amorphous C29Si71 at 2.487 g/cm³
functional: ML-r2SCAN
remark: a learned potential made the glass
static relative permittivity: 16.9